Machine-learning estimates, not calculations

[surrogate r2SCAN+rVV10] P213 PdGa(100) on P63/mmc Zr2InN(10-10): work of separation (WoS) = 1.82 J m⁻²
[surrogate r2SCAN+rVV10] Pm-3m CoAl(110) on P-3m1 Pr2O3(01-11) (remark: this method failed a lab check: work of separation): work of separation (WoS) = 1.39 J m⁻²
[surrogate r2SCAN+rVV10] cubic Bi2Sn2O7(110) deposited on cubic KHgF3(110): work of separation (WoS) = 1.1 J m⁻²
[surrogate r2SCAN+rVV10] cubic SnTe(111) deposited on rhombohedral Bi2Te3(0001): work of separation (WoS) = 0.38 J m⁻²
[surrogate r2SCAN+rVV10] tetragonal WSi2(101) deposited on cubic ErMg(110): work of separation (WoS) = 3.22 J m⁻²
[surrogate r2SCAN+rVV10] hexagonal Be(0001) deposited on TiSi2(001) [Cmcm]: work of separation (WoS) = 2.43 J m⁻²
[surrogate r2SCAN+rVV10] monoclinic Ta6S(001) deposited on tetragonal Pt2Si(101): work of separation (WoS) = 4.2 J m⁻²
[surrogate r2SCAN+rVV10] hexagonal WC(10-11) deposited on rhombohedral Ge4As2Te7(0001) (remark: this method failed a lab check: work of separation): work of separation (WoS) = 1.7 J m⁻²
[surrogate r2SCAN+rVV10] Im-3m Ta(100) on I-42m V3S(110): work of separation (WoS) = 3.98 J m⁻²
[surrogate r2SCAN+rVV10] C2/c Ta6S(100) on P-3m1 MgBe2N2(0001) (remark: this method failed a lab check: work of separation): work of separation (WoS) = 1.92 J m⁻²
[surrogate r2SCAN+rVV10] rhombohedral Ni3Se2(10-11) deposited on cubic YPd3(100): work of separation (WoS) = 2.37 J m⁻²
[surrogate r2SCAN+rVV10] orthorhombic BaPd(010) deposited on tetragonal CuBS2(110) (remark: this method failed a lab check: work of separation): work of separation (WoS) = 1.12 J m⁻²